Estimates, from a fitted model

ML-estimated thermal conductivity [W/(m K)]
La2Hf2SiO9: 2.09
HfBr4: 0.90
Cd0.9Ni0.1F2: 2.46
HoMgSb: 13.5
TiI2O: 1.77
Zn0.67Hg0.33Se: 1.29
InAg3Se3: 0.300
Rb7Te4: 0.99
KCo2S3: 3.64
Ba2Nb2O7: 1.30
MgRe6SiP10: 5.8
TiCrTe3 (R-3, No. 148): 1.31
Al2Zn5Sb6: 3.71
Ni2LaP0.08As1.92: 12.8
Zr1.12Ir0.98P0.018In0.882 (F-43m, No. 216): 6.3
NiPRu: 13.0
Zr0.75Ti0.25CoSb: 11.7
Cu0.7425Ni0.0075Ag0.2InTe2 (I-42d, No. 122): 1.87
Tl2Cr9Se11 (R-3, No. 148): 1.01
V2MoO7: 2.99
AlS: 11.6
Ge2FeSe7P: 1.82
Cs0.095K0.855Ni2Se2: 2.61
Cd0.75Mg0.25Te: 2.23
Ca0.1Co0.9O (Fm-3m, No. 225): 4.44
FeBi2: 5.4
Cs2CuBeBr6: 0.65
La2Lu3Sb6H9O27: 2.14
SrEu2PdO5: 3.54
CuCr0.74Sn1.26S4: 1.20
Sm2Ge2O7: 2.56
Y3Tl4GaMo2O14: 1.20